Learned estimates of DFT results (not first-principles results)

amorphous Ga0.9B0.1O1.5 on GaN
functional: ML-r2SCAN with hybrid band edges
remark: a learned potential made the glass; this method failed a lab check
conduction band offset (CBO, Ga0.9B0.1O1.5 minus GaN): 0.65 eV